Learned estimates of DFT results for real and hypothetical materials (not calculations):

With ML-HSE06 + spin-orbit coupling, we obtain for In0.375Al0.625P0.9375Sb0.0625/GaAs0.4375P0.4375Sb0.125 on InP(001) (remark: this method failed a lab check) a hole barrier from the first layer into the second of -0.56 eV.